Machine-learning estimates, not calculations

According to ML-HSE, Na on Hf's site next to interstitial H in monoclinic HfO2 (space group P21/c) (remark: shallow levels aren't counted) has a transition level above valence band (0/-2) of 1.4 eV.